Estimates for ideal, clean interfaces

crystal	functional	remark	W<sub>sep</sub> [J m⁻²]
La(001) on ReB2(10−10) (rhenium diboride structure)	ML-predicted r2SCAN+rVV10	this method has passed no lab check, and failed one on pairs that react	3.31